crystalline CaC on amorphous HfO2 was studied in ML-r²SCAN (remark: a learned potential made the glass), where its work per unit area to separate the interface without relaxation equals 2.8 J/m^2.
the Tc3Pt–a-ZrO2 interface was studied in ML-r²SCAN (remark: a learned potential made the glass), where its work per unit area to separate the interface without relaxation equals 2.5 J/m^2.
Within ML-r²SCAN, the AlGa–a-Al2O3 interface (remark: a learned potential made the glass) is found to have a work per unit area to separate the interface without relaxation of 1.4 J/m^2.
Within ML-r²SCAN, Os3Pt on amorphous ZrO2 (remark: a learned potential made the glass) is found to have a work per unit area to separate the interface without relaxation of 2.0 J/m^2.
the LuPt–a-HfO2 interface was studied in ML-r²SCAN (remark: a learned potential made the glass), where its work per unit area to separate the interface without relaxation equals 3.0 J/m^2.
Within ML-r²SCAN, the BiTi–a-Al2O3 interface, with 4.5 O/nm² at the interface (remark: a learned potential made the glass) is found to have a work per unit area to separate the interface without relaxation of 2.0 J/m^2.
the crystalline IrAlN2–a-Al2O3 interface, with 2 O/nm² at the interface was studied in ML-r²SCAN (remark: a learned potential made the glass), where its work per unit area to separate the interface without relaxation equals 3.0 J/m^2.
Within ML-r²SCAN, the RhW–a-HfO2 interface, with 2 O/nm² at the interface (remark: a learned potential made the glass) is found to have a work per unit area to separate the interface without relaxation of 2.7 J/m^2.
Within ML-r²SCAN, crystalline AlTc on amorphous HfO2 with 4.5 O/nm² between them (remark: a learned potential made the glass) is found to have a work per unit area to separate the interface without relaxation of 3.0 J/m^2.
the Fe3Ti–a-SiO2 interface was studied in ML-r²SCAN (remark: a learned potential made the glass), where its work per unit area to separate the interface without relaxation equals 2.3 J/m^2.
crystalline W3MoN4 on amorphous HfO2 was studied in ML-r²SCAN (remark: a learned potential made the glass), where its work per unit area to separate the interface without relaxation equals 1.7 J/m^2.
Within ML-r²SCAN, the crystalline Ti3ZrN4–a-HfSiO4 interface (remark: a learned potential made the glass) is found to have a work per unit area to separate the interface without relaxation of 1.1 J/m^2.